Learned estimates of DFT results for possibly hypothetical materials (not first-principles results):

When glassy aluminum germanium oxynitride (Al0.64Ge0.36O1.395N0.19) is calculated with ML-r²SCAN+rVV10 (remark: a learned potential made the glass), the elastic modulus (E) is 136 GPa.
We ran ML-r2SCAN meta-GGA on BBrCa2N2 (space group R-3m, #166) and found that its ion-clamped dielectric constant is 3.5.
We ran ML-r²SCAN+rVV10 on amorphous P69Al27Hf4 oxide (remark: a learned potential made the glass) and found that its elastic modulus (E) is 60 GPa.
When Cu3Au(111) in contact with HfSi2(101) is calculated with ML-r²SCAN+rVV10 (remark: this method failed a lab check), the ideal work of separation (W_sep) is 2.7 J m⁻².
We ran ML-r2SCAN meta-GGA on Sc3Ti3N5 (space group Pmmm) and found that its modulus of rigidity is 146 GPa.
We ran ML-r2SCAN meta-GGA on amorphous Mg73Ta18Ni9 (remark: a learned potential made the glass) and found that its mass per unit volume is 4.4 g/cm^3.
When I4/mmm Pt2Si(100) on P-4m2 AlInAs2(001) [zincblende (100)] is calculated with ML-r²SCAN+rVV10 (remark: this method failed a lab check), the separation work is 1.5 J m⁻².
We ran ML-HSE06 hybrid DFT on ordered Hf0.5Ti0.5O2 (space group Pca21, #29) and found that its estimated VBM–CBM gap is 4.7 eV.
We ran ML-r²SCAN with HSE06 band edges on antisite Tl on the Rb sublattice in O2RbTl (space group R-3m, #166) (in the growth that favours it most) (remark: further charges may be stable) and found that its formation energy with the Fermi level at midgap is -0.1 eV.
We ran an ML model of the study of a defect (r²SCAN, against HSE06's band edges) on H at an interstitial site in N3ScY2 (space group P-3m1, #164) (remark: further charges may be stable) and found that its defect formation energy (DFE) with EF at the center of the band gap, under defect-favoring growth conditions is 0.4 eV.
We ran ML-r²SCAN with HSE06 band edges on I at an interstitial site in Ca3Li2NiO6 (space group C2/m, #12) (in the growth that favours it most) (remark: further charges may be stable) and found that its formation energy with the Fermi level at midgap is 6.5 eV.
We ran ML-r2SCAN meta-GGA on iodine in gold at 550 K and found that its grain boundary segregation free energy is -0.7 eV.
We ran ML-r2SCAN meta-GGA on MgNi2Sc (space group P63/mmc, #194) and found that its ΔEf is -0.3 eV per atom.
We ran ML-r²SCAN+rVV10 on a neutral Cu vacancy in Cu3Hf5In3Sn2Sr2 (space group Pmm2, #25) (Cu-rich) and found that its defect formation energy is 1.5 eV.
When ZnSe/Mg0.9375Cd0.0625S, (001) orientation, at the in-plane lattice constant of InP is calculated with ML-HSE06 + spin-orbit coupling (remark: this method failed a lab check), the CBO (second layer relative to the first layer) is 0.6 eV.
When the Cr4La2SiTe5 (01-14) surface (space group P-3m1, #164) is calculated with ML-RPBE, the C adsorption energy (RPBE) is 3.0 eV.
We ran an ML model of a dielectric-dependent hybrid + spin-orbit coupling on NaTaO3/Bi0.5La0.5ScO3, (001) orientation, at the in-plane lattice constant of SrTiO3 (remark: this method failed a lab check) and found that its VBO (first layer relative to the second layer) is -1.1 eV.
We ran ML-r2SCAN meta-GGA on the a-SiO2/a-HfO2 interface with Cs–Zr oxide interlayer (cation ratio 50:50) (remark: a learned potential made the glass; this method failed a lab check; the HfO2 is largely crystalline) and found that its threshold-voltage change (ΔVTH) is -1.14 V.
We ran ML-HSE06 with spin-orbit coupling on ReSbSe (space group Pmn21, #31) and found that its estimated VBM–CBM gap is 0.7 eV.
We ran ML-r2SCAN meta-GGA on a neutral O vacancy in O6Pt2Rb3 (space group R-3, #148) (O-rich) and found that its defect formation energy is 1.5 eV.
When AlB2MnPd4 (space group P-3m1, #164) is calculated with ML-r2SCAN meta-GGA, the B0 is 166 GPa.
We ran ML-DD-RSH-CAM on a Ni substitutional on Cd in CdSnP2 (cadmium tin phosphide) (space group I-42d, #122) (remark: further charges may be stable) and found that its (0/−1) charge transition level above the VBM is 1.0 eV.
When glassy niobium silicon oxynitride (Nb0.62Si0.38O1.459N0.567) is calculated with ML-r²SCAN+rVV10 (remark: a learned potential made the glass), the formation energy is -2.3 eV per atom.
We ran ML-r²SCAN+rVV10 with HSE06 band edges on monolayer WSi2N4 on NiSi2(110) (remark: this method failed a lab check) and found that its Schottky barrier Φn is 1.6 eV.
We ran ML-r2SCAN meta-GGA on glassy aluminum strontium oxynitride (Al0.87Sr0.13O0.644N0.527) (remark: a learned potential made the glass) and found that its static dielectric constant is 10.
When NbRu on amorphous Al2O3 with 2 O/nm² between them is calculated with ML-r2SCAN meta-GGA (remark: a learned potential made the glass), the work per unit area to separate the interface without relaxation is 2.6 J m⁻².
We ran ML-r2SCAN meta-GGA on the N8Ti5V2 (116) surface (space group I4/mmm, #139) and found that its workfunction is 3.3 eV.
We ran ML-r2SCAN meta-GGA on a neutral Cu vacancy in BaCuGeN (space group P4/nmm) (Cu-rich) and found that its defect formation energy is 0.4 eV.
When glassy Bi0.53Se0.47 is calculated with ML-r2SCAN meta-GGA (remark: a learned potential made the glass), the static dielectric constant is 33.
We ran ML-r2SCAN meta-GGA on the Nb3Te/SiGe(100) interface and found that its specific interfacial energy is 0.6 J m⁻².
When As4Ga6Rb3Si7 (space group F-43m, #216) is calculated with ML-r²SCAN+rVV10, the modulus of rigidity is 40 GPa.
When Pnma SrHfO3(001) on P63/mmc WSe2(0001) is calculated with ML-r²SCAN+rVV10 with HSE06 band edges, the VBO (film relative to the substrate) is -2.0 eV.